film of F-43m aluminum arsenide (111)A on I4_1/amd hafnium silicate (101)
functional: ML-r2SCAN+rVV10 with HSE06 band edges
barrier height for holes going from the film to the substrate: 3.99 eV

amorphous In2O3–WO3 (86.9 mol% In2O3, 13.1 mol% WO3)
functional: ML-r2SCAN+rVV10
remark: a learned potential made the glass
elastic modulus: 103 GPa

Ti3Zn2CoIr (Cm)
functional: ML-r2SCAN+rVV10
modulus of elasticity in shear: 66 GPa

Ra2SiS4 (Pnma), interstitial Si
functional: ML-DD-RSH-CAM
remark: further charges may be stable
(1+/0) charge transition level above the VBM: 2.51 eV

TbAs3Se6 (P21/m)
functional: ML-r²SCAN
ε_inf: 12.9

Ru4CoPd3 (Pmmm)
functional: ML-r²SCAN
plasma energy: 4.81 eV

YPtAlCd (F-43m)
functional: ML-r2SCAN+rVV10
modulus of elasticity in shear: 26.3 GPa

Al8In4Ga3Pb5Se10 (No. 83)
functional: ML-r²SCAN
modulus of elasticity in shear: 14.9 GPa